ML estimates for materials that may not exist

ML-r2SCAN run on Au₅Ge₂Si₂ in P1̄ finished: plasma frequency = 4.32 eV
ML-r2SCAN run on Al₆Co₁₀Si₃Y₂ in Pc finished: plasma frequency = 2.11 eV
ML-r2SCAN run on AgMgSb in P4/nmm finished: plasma frequency = 2.06 eV
ML-r2SCAN run on Y2PdZn5 in Cmcm finished: plasma frequency = 3.72 eV
ML-r2SCAN run on Ag₈Au₂Sn in C2/m finished: plasma frequency = 6.68 eV
ML-r2SCAN run on Sr2FeZnGe2 in P-6m2 finished: plasma frequency = 1.60 eV
ML-r2SCAN run on AgRhZn₄ in P4/mmm finished: plasma frequency = 6.73 eV
ML-r2SCAN run on HfPt5In2 in I4/mmm finished: plasma frequency = 3.41 eV